Surrogate-model predictions (not first-principles results)

Crystal & Symmetry & System & Method & Sulfur adsorption energy calculated with the RPBE functional [eV] \\
\hline
Fe2Ni2Ir & Pmmm & (010) surface & ML-RPBE & -2.0 \\